Ni2P on c-BN(110)
functional: ML-r2SCAN
γ_int: 3.5 J/m^2

Sr9Al8In4As18 in C2/c
functional: ML-r2SCAN
εs: 18

CsSiCl5 in Im-3, no. 204
functional: ML-r2SCAN
elastic shear modulus: 5 GPa

K2Cd3PoAu2O10 in I-4, no. 82
functional: ML-HSE06
optical dielectric constant: 4.5